Formula  Space group  System  Theory  Valence band maximum below the vacuum level [eV]
Cl4 Zr1 (010) surface  P2/c, #13  from the bulk band edges  ML-HSE06 hybrid DFT  8.89
LiBi2AsS2  I-4m2  (100) surface, from the bulk band edges  ML-HSE06 hybrid DFT  4.80
B6 Ba2 Mg1 O12 (10-14) surface  R-3, #148  from the bulk band edges  ML-HSE06 hybrid DFT  7.63
Be3 Cd1 Te4 (001) surface  I-42m, #121  from the bulk band edges  ML-r2SCAN meta-GGA  5.14
ordered Al₀.₂₅Ga₁.₇₅O₃ (110) surface  P-1, #2  from the bulk band edges  ML-r2SCAN meta-GGA  7.22
Mg3 O8 Ta2 (11-1) surface  C2/c, #15  from the bulk band edges  ML-HSE06 hybrid DFT  8.32
Bi2 La6 O18 Rh3 Y1 (010) surface  P-1, #2  from the bulk band edges  ML-r2SCAN meta-GGA  3.85
La2 O21 S6 (001) surface  P-1, #2  from the bulk band edges  ML-r2SCAN+rVV10  9.15
F4 Pd1 (111) surface  Fdd2, #43  from the bulk band edges  ML-r2SCAN meta-GGA  9.68
Co2 O7 Sr1 Te1 (10-11) surface  P3c1, #158  from the bulk band edges  ML-r2SCAN+U  6.57
La1 P1 (100) surface  F-43m, #216  from the bulk band edges  ML-HSE06 hybrid DFT  4.39
La1 Rh1 Se3 (111) surface  Pnma, #62  from the bulk band edges  ML-r2SCAN meta-GGA  4.80